## SrMgPd$_2$Ga$_2$ (0001) surface (P$\bar{3}$m1)
an ML model of the study of adsorption in HSE06 (starting from r2SCAN's structures) results
adsorption energy of H by HSE06: -0.5 eV

## Ba$_4$Ta$_3$Zn$_2$Ag$_2$N$_2$ (0 2 $\bar{3}$) surface (P$\bar{1}$)
ML-DFT-r2SCAN results
adsorption energy of COOH by r2SCAN: -2.3 eV

## Ta$_8$B$_{11}$ (0 5 1) surface (Imm2)
ML-RPBE results
adsorption energy of N by RPBE: -1.4 eV

## InAlO$_3$ (0 0 1) surface (Pnma)
an ML model of the study of adsorption in HSE06 (starting from r2SCAN's structures) results
adsorption energy of COOH by HSE06: 0.0 eV